Estimates, from a fitted model

Columns: ML-estimated hardness [HV]; ML-estimated volume modulus [GPa]; ML-estimated mean atomic volume [Å³ per atom]; ML-estimated highest phonon frequency [wavenumbers]
Ni11Si19: 1100, 156, 13.04, 360
Mn2Zr0.94Nb0.06: 1000, 145, 15.14, 310
KPdSb2: 230, 31.2, 29.3, 210
MoPSe3: 340, 40.9, 21.8, 500
Ta2.9Hf0.1B4: 3000, 301, 10.34, 780
Cu4O: 250, 115, 12.19, 480
Co5SiB2: 1200, 225, 9.42, 630
orthorhombic Ba3S (Cmcm): 66, 12.5, 51.2, 140
cubic FeCr0.2Co1.8Ge (Fm-3m): 620, 206, 11.83, 280
Co3Si2: 1200, 202, 11.36, 440
Hg3Br2O2: 80, 47.9, 21.7, 520
Fe2CoIn: 360, 136, 13.46, 240
Al2C3: 1100, 172, 10.54, 1200
Zn9Ge3P10: 625, 76, 18.98, 380
Li2.15Ta4IrB2: 1300, 192, 13.53, 720
Ge3As2: 330, 49.7, 21.4, 250
TbO4: 400, 64, 12.89, 1000
Si2.9Ge0.1N4: 2900, 248, 10.62, 1100
Hf3C2Ge: 480, 201, 14.50, 630
HgMo4O16Sb2: 350, 46.0, 14.20, 980
Zn0.88Fe0.12Cu0.02Ag1.98SnS4: 220, 56, 22.7, 340
MgSnH6: 240, 20.1, 11.40, 1800
NdDyHoNi3: 300, 72, 20.3, 210
Nb3.31Ge0.69: 900, 181, 17.45, 250
TaMo2: 661, 256, 16.57, 300
trigonal Tl2Sn(PO3)2 (P-3): 250, 24.4, 17.45, 1100
Nb0.96Rh0.04: 180, 181, 17.81, 230
Ti3Si0.2Ge0.8C2: 290, 182, 12.21, 680
Ag3Se2: 46, 58, 21.6, 200
CeZn2Si2: 516, 87, 18.53, 380
Zn4Fe3Pb: 370, 91, 15.24, 260
Ti5.064Si2.214Ga0.25Fe0.472: 1200, 139, 15.43, 420